Calculated results with some random noise added

{"formula": "wurtzite AlN", "case": "diffusing S interstitials in the -2 charge state", "xc": "approximate r2SCAN", "remark": "r2SCAN's barrier changed by +0.35 eV from the smaller supercell to the larger, so it may not be converged in the cell's size", "activation energy for migration (within the (0 0 1) plane) [eV]": 1.4}
{"formula": "α-quartz SiO2", "case": "interstitial H in charge state -1", "xc": "approximate r2SCAN", "energy barrier for diffusion (excluding formation) (along [0 0 1]) [eV]": 0.39}
{"formula": "silicon", "case": "B atom at an interstitial site carrying total charge +1", "xc": "approximate r2SCAN", "migration barrier (in all three dimensions) [eV]": 0.99}
{"formula": "Y2O3", "sg": "Ia-3", "case": "Ga atom at an interstitial site [+3], bixbyite", "xc": "approximate r2SCAN", "migration enthalpy (in all three dimensions) [eV]": 1.31}
{"formula": "Cu2O", "sg": "Pn-3m", "case": "migration of interstitial B, cuprite, charge +1", "xc": "approximate r2SCAN", "remark": "The r2SCAN search in the smaller supercell gave a path whose top lies 0.4 eV above this path's highest saddle in that same cell; At the lowest form or the saddle a carrier is only weakly bound, and spreads over much of the supercell; The lowest form's or the saddle's largest moves, in the smaller cell and then in HSE06, add up to over 0.8 Å, so HSE06's value is less sure", "migration barrier (in all three dimensions) [eV]": 1.56}
{"formula": "zinc-blende AlAs", "case": "Te_As + V_As complex in charge state 0", "xc": "approximate r2SCAN", "activation energy for migration (in all three dimensions) [eV]": 2.7}
{"formula": "fcc Rh", "case": "Au on Rh moving with a neighbouring V_Rh", "xc": "approximate r2SCAN", "long-range migration barrier (in all three dimensions) [eV]": 2.05}
{"formula": "C", "sg": "Fd-3m", "case": "Zn interstitial in charge state 0, diamond-cubic", "xc": "approximate r2SCAN", "remark": "At the lowest form the closed shell isn't the lowest electronic state; In r2SCAN, at the lowest form, the triplet lies only -0.04 eV from the closed shell before it relaxes, and no path was calculated in it", "rate-limiting migration barrier (along [1 0 -1]) [eV]": 2.09}
{"formula": "hcp Co", "case": "Co-site Sn with an adjacent Co vacancy", "xc": "approximate r2SCAN", "migration barrier (in all three dimensions) [eV]": 0.5}
{"formula": "Y3Al5O12", "sg": "Ia-3d", "case": "Pd migration by the interstitial mechanism, garnet, charge 0", "xc": "approximate r2SCAN", "activation energy for migration (in all three dimensions) [eV]": 0.53}
{"formula": "Si3N4", "case": "As atom at an interstitial site, q = +1, β-phase", "xc": "approximate HSE06", "rate-limiting migration barrier (along [0 0 1]) [eV]": 0.22}
{"formula": "GeO2", "sg": "P42/mnm", "case": "vacancy-mediated strontium diffusion, rutile, on Ge's site, paired with a vacancy of Ge, charge -6", "xc": "approximate r2SCAN", "remark": "The guest and the vacancy have formal charges of one sign, so they may repel, and be kept together only by the definition", "energy barrier for diffusion (excluding formation) (along [1 1 0]) [eV]": 2.24}
{"formula": "bulk hexagonal BN", "case": "mobile interstitial Cr [0]", "xc": "approximate r2SCAN", "remark": "At the highest saddle the closed shell isn't the lowest electronic state; If the spin changes on the way, to 4 unpaired electrons, the barrier in r2SCAN could be as low as 0.35 eV; If the spin changes on the way, to 4 unpaired electrons, the barrier in HSE06 could be as low as 0.19 eV; If the spin changes on the way, to 2 unpaired electrons, the barrier in r2SCAN in the smaller cell could be as low as 1.31 eV", "long-range migration barrier (within the (0 0 1) plane) [eV]": 1.69}
{"formula": "GaN", "sg": "P63mc", "case": "migration of interstitial Ge, wurtzite, charge +2", "xc": "approximate HSE06", "migration enthalpy (within the (0 0 1) plane) [eV]": 1.09}
{"formula": "HfSiO4", "sg": "I41/amd", "case": "He migration by the interstitial mechanism, zircon-type, charge 0", "xc": "approximate HSE06", "rate-limiting migration barrier (along [0 0 1]) [eV]": 0.01}
{"formula": "rhombohedral LaAlO3", "case": "Mo_i [+2], unpaired electrons: 4", "xc": "approximate r2SCAN", "remark": "If the spin changes on the way, to 2 unpaired electrons, the barrier in r2SCAN could be as low as 0.89 eV; If the spin changes on the way, to 2 unpaired electrons, the barrier in HSE06 could be as low as 0.89 eV; If the spin changes on the way, to 0 unpaired electrons, the barrier in r2SCAN in the smaller cell could be as low as 1.03 eV; In r2SCAN, in the smaller cell, this record's own spin lies at only 1.24 eV at the highest saddle of the path with 0 unpaired electrons", "hopping barrier for long-range diffusion (in all three dimensions) [eV]": 2.53}
{"formula": "zinc-blende CdTe", "case": "interstitial Sb atoms carrying total charge +1", "xc": "approximate r2SCAN", "remark": "The search reached its limit of time before it had tried every likely hop, so a lower path is likelier than usual", "migration barrier (in all three dimensions) [eV]": 0.8}
{"formula": "LiTaO3", "sg": "R3c", "case": "diffusing Ni interstitials in the +2 charge state, rhombohedral, unpaired electrons: 2", "xc": "approximate r2SCAN", "kinetic barrier to long-range diffusion (within the (0 0 1) plane) [eV]": 1.5}
{"formula": "BAs", "sg": "F-43m", "case": "Al interstitial with charge +1, zinc-blende", "xc": "approximate HSE06", "remark": "In r2SCAN a form with the displaced host atom further from the guest, or the host further rearranged, lies up to 0.7 eV below the lowest compact form", "energy barrier for diffusion (excluding formation) (in all three dimensions) [eV]": 1.02}
{"formula": "CaF2", "sg": "Fm-3m", "case": "Pd interstitial carrying total charge +2, fluorite-type, unpaired electrons: 2", "xc": "approximate r2SCAN", "remark": "r2SCAN's barrier changed by -0.37 eV from the smaller supercell to the larger, so it may not be converged in the cell's size", "migration energy (in all three dimensions) [eV]": 2.64}
{"formula": "ZrO2", "sg": "P21/c", "case": "vacancy-mediated Ta diffusion, monoclinic, on Zr's site, paired with a vacancy of Zr, charge -3", "xc": "approximate HSE06", "kinetic barrier to long-range diffusion (along [0 0 1]) [eV]": 3.82}
{"formula": "zinc-blende GaSb", "case": "Li interstitial with charge +1", "xc": "approximate HSE06", "migration energy (in all three dimensions) [eV]": 0}
{"formula": "ZnSe", "case": "Ti_int with charge +1, zinc-blende, unpaired electrons: 3", "xc": "approximate r2SCAN", "remark": "The search reached its limit of time before it had tried every likely hop, so a lower path is likelier than usual; If the spin changes on the way, to 1 unpaired electrons, the barrier in r2SCAN could be as low as 1.28 eV", "migration energy (in all three dimensions) [eV]": 1.67}
{"formula": "BeO", "case": "Be-site Li with an adjacent Be vacancy carrying total charge -3, wurtzite", "xc": "approximate HSE06", "remark": "The guest and the vacancy have formal charges of one sign, so they may repel, and be kept together only by the definition", "diffusion barrier (within the (0 0 1) plane) [eV]": 1.64}